Estimates, from a fitted model

For each compound: ML-estimated Debye characteristic temperature [kelvin]; ML-estimated mean atomic volume [Å³]; ML-estimated rigidity [GPa]
SeRhGe 385 17.49 77
PO 298 16.57 11.4
Re0.56Fe0.44 (No. 136) 390 13.15 132
Lu2CoSi8 453 16.27 78
NiLaPSe 284 20.1 38.5
Os4YAs12 359 18.03 80
TlAl8Mn4SmNa2 374 17.59 48.6
Ir2TaGe2 218 15.63 60
Fe0.87Co0.13Sb2S4 241 21.6 18.4
Al0.1Ga1.9O3 (No. 12) 567 10.41 82
Sr2InCuP4 314 22.3 38.1
Mn2.82Lu0.18Ga 394 14.02 68
Ce3Co0.8Ni1.2B2N2.9 376 13.24 73
CuTe0.2Rh2Se3.8 194 19.27 24.0
Li0.88Nb3O0.5N3.5 472 10.73 125
Pb3SnO 134 25.5 18.7
ZrAu3.3Ag1.7 200 17.51 43.0
Os2Eu (No. 194) 214 18.56 60
TiSe2Ga 250 20.4 29.7
TaIr0.6Rh1.4B2 308 11.19 110
ErZn2CuSe4 236 22.6 24.5
Cd0.8Ni0.2 212 20.3 28.7
Sr2CePtO6 353 13.80 54
Zr0.3Nb0.7 210 19.70 24.5
TeTaO4 310 14.20 45.5
EuNi2Si2 328 15.84 57
NiY2CaS5 319 20.9 34.6
GaCTa 408 12.94 104
Si3Ge4Os4 398 14.74 109
InGe2As2 249 23.3 29.3
CuNbP 388 13.84 83
Pd0.9604Ag0.0196As0.81Te1.21 208 21.9 28.1